ML estimates for materials that may not exist (not simulated directly)

Crystal; Symmetry; Case; Functional; Formation energy E_f [eV]
orthorhombic inverse perovskite Ca3SiO; No. 62; neutral O vacancy, O-rich; ML-r²SCAN; 7.27
Ti3ScO2; Immm; neutral O vacancy, O-rich; ML-r²SCAN; 6.15
LaAg2Zn3; No. 191; neutral La vacancy, La-rich; ML-PBEsol; 3.00
CdNi2MoO6; No. 146; neutral O vacancy, O-rich; ML-r²SCAN+U; 3.77